Surrogate-model predictions

Si-I, nearest-neighbor pair of a Co atom at an interstitial site and Bi replacing a Si atom by estimated HSE06 => binding energy (positive if they attract) (between neutral defects) 0.24 eV
sapphire (Al2O3), substitutional Ti on the Al sublattice beside Be substituting for Al by ML-predicted HSE06 => binding energy for E_F pinned at the conduction band's bottom -0.37 eV
rutile TiO2, C_i-Cl_i complex by ML-HSE06 => complex binding energy with E_F at mid-gap 0.18 eV
w-AlN, N_i interstitial beside iron substituting for aluminum by surrogate HSE06 => binding energy associated with Fe_Al(0) + N_i(0) → Fe_Al–N_i(0) 1.14 eV
monoclinic ZrO2 (space group P21/c), B on Zr's site next to a vacancy of O by ML-predicted HSE06 => pair binding energy (B_Zr(-2) + v_O(-1) → B_Zr–v_O(-3)) 0.7 eV
β-Si3N4, As at a site normally held by Si next to one Ca atom in place of a host Si atom by ML-estimated HSE06 => binding energy (positive if they attract) (As_Si(+1) + Ca_Si(-2) → As_Si–Ca_Si(-1)) 1.48 eV
C (space group Fd-3m), F_i interstitial beside S at a C site by ML-HSE06 => binding energy for E_F pinned at mid-gap 2.56 eV
c-BN, Y on B's site next to interstitial Co by ML-predicted HSE06 => defect-pair binding energy for Y_B(0) + Co_i(+2) → Y_B–Co_i(+2) 0.69 eV